Neither calculated nor measured, every value below is a machine-learned model's estimate of what the named method would find. Some random noise has been added.

In the case of a vacancy of O next to C on Sr's site in tetragonal SrTiO3 (I4/mcm), the association energy for neutral pair from neutral constituents (isolated defects minus complex) from ML-estimated HSE06 hybrid DFT is about 1.1 eV.
If ML-estimated HSE06 hybrid DFT is used for the Cu–Mo complex (Cu_Ge–Mo_i) in α-Ge, the resulting binding energy of the complex (neutral pair from neutral constituents, positive means attraction) is 2.1 eV.
Estimated pairing energy (positive if bound) for neutral pair from neutral constituents for a complex of a Cd dopant on a Ge site and an interstitial Fe atom in zinc-blende SiGe (ordered alloy) (ML-estimated HSE06 hybrid DFT): 1.80 eV.
In ML-estimated r2SCAN meta-GGA, the relaxed work of separation (impurity left on the energetically preferred surface) associated with Ir(001) in contact with Ta3N5(011) (pseudobrookite structure) across an interface containing 8.0 atoms/nm² of C (remark: not checked against measurements) is 1.6 J/m2.
With the ML-estimated HSE06 hybrid DFT functional, the interstitial trapping energy for an extra F atom between lattice sites held at a vacancy with four Sb on neighbouring lattice sites in diamond cubic silicon (No. 227) (remark: all defects neutral) works out to 0.3 eV.
